Throughout this document, values are a machine-learned model's estimates of what the named functional would produce, not calculations or measurements. Some random noise has been added.

Within the ML-HSE06 approximation, the defect-pair binding energy for the 1NN complex of the Nb_i defect with one Zr atom in place of a host Si atom in Si (Fd-3m) (remark: all defects neutral) takes the value 1.4 eV.
The entry for the Ta(110)/anti-rutile-type Ti2N(111) stack with Al at a coverage of 0.19 ML between the layers (remark: this method has passed no lab check, and failed one on pairs that react) records the ML-r2SCAN+rVV10 relaxed separation work as 3.45 J/m2.
As for Ni at a site normally held by N and the W-on-N substitution side by side in Si2N2O, the defect binding energy (pair and separate parts all uncharged, positive means bound) with ML-HSE06 comes out at 1.3 eV.
ML-HSE06 puts the pairing energy (isolated neutral defects minus neutral pair, positive if bound) for SiGe (F-43m) with S substituting for Si sitting right next to one Pt atom in place of a host Si atom at about 1.7 eV.
If you need the neutral-pair binding energy for a single Ru interstitial and the Fe_i defect in adjacent positions in the zinc-blende BAs lattice, ML-HSE06 gives 1.2 eV.
The association energy (energy released on pairing, with all species neutral) that ML-HSE06 assigns to Ti occupying one Si site immediately neighbouring substitutional Bi on the Si site in silicon is 1.6 eV.
Method: ML-HSE06; property: pairing energy (isolated neutral defects minus neutral pair, positive if bound); structure: an extra Pd atom between lattice sites and a single Ag atom replacing Si on neighbouring sites in silicon; value: 1.7 eV.
Turning to Zr on the Ge sublattice and one Mg atom in place of a host Ge atom in adjacent positions in the Ge (Fd-3m) lattice, the ML-HSE06 pair binding energy (energy of the isolated neutral defects minus that of the neutral pair) amounts to 1.8 eV.
Note that the ML-HSE06 pairing energy (isolated neutral defects minus neutral pair, positive if bound) for a pair of adjacent defects in monolayer MoS2 comprising a single Co atom replacing Mo and a single Mo vacancy is about 0.70 eV.
